According to ML-r2SCAN, amorphous SiO2/HfO2 with an oxide layer of 75% P and 25% V (remark: a learned potential made the glass; this method failed a lab check; the HfO2 is largely crystalline) has a ΔV$_{th}$ of -0.457 V.
According to ML-HSE06, BaZrS$_3$ in Cmcm has a formation energy of -2.04 eV atom⁻¹.
According to ML-r2SCAN+U and HSE06, BaFe$_3$(CO$_3$)$_4$ in R3 has a high-frequency dielectric constant of 3.03.
According to ML-r2SCAN, Ca$_4$SbAsO in I4mm (T/K = 300) has an isotopically pure κ$_{ph}$ of 3.16 W/(m·K).